Output of a DFT surrogate for possibly hypothetical materials:

ML-r²SCAN predicts that SnBi<sub>2</sub>SrO<sub>6</sub> in R3 has a hole mass (along c) of 8.7 m_e.

ML-r²SCAN+rVV10 gives Zn<sub>2</sub>SrAs<sub>2</sub> in Pnma a hole mass (along c) of 0.77 m_e.

ML-r²SCAN+rVV10 gives potassium tetrabromoindate (KInBr<sub>4</sub>) in Cm a hole mass (along c) of 4.5 m_e.

ML-r²SCAN predicts that Al<sub>4</sub>C<sub>2</sub>SeS in I-4 has a hole mass (along c) of 0.95 m_e.

ML-r²SCAN+rVV10 gives HfAsI in R-3m a hole mass (along c) of 2.72 m_e.

ML-r²SCAN+U predicts that HgNi<sub>6</sub>FeInY<sub>2</sub>O<sub>13</sub> in R-3 has a hole mass (along c) of 3.9 m_e.

ML-r²SCAN gives Rb2InH5 in P4/mmm a hole mass (along c) of 0.66 m_e.

ML-r²SCAN+U+rVV10 gives Fe3Cl5Ba in Cmmm a hole mass (along c) of 7.8 m_e.